# ML estimates for materials that may not exist (not simulated directly)

| crystal | space group | functional | absorption of a small sphere in water (700 to 1350 nm) [μm²/μm³] |
|---|---|---|---|
| VCoHf₅ intermetallic | P4/mmm | ML-r2SCAN | 4.66 |
| Rh4InGa5 | P4/mmm | ML-r2SCAN | 5.11 |
| MnWRhIr intermetallic | I4̄m2 | ML-r2SCAN | 3.36 |
| BaCa2Ti4SnS2 | P1 | ML-r²SCAN+rVV10 | 6.03 |
| Ba2CuAg | P4/mmm | ML-r2SCAN | 15.7 |
| Y₃Ir intermetallic | Cmcm | ML-r2SCAN | 5.96 |
| Ca₄Na₂Pd₃Si₆ | P3 | ML-r2SCAN | 8.38 |
| TiCrCo | Imma | ML-r2SCAN | 3.22 |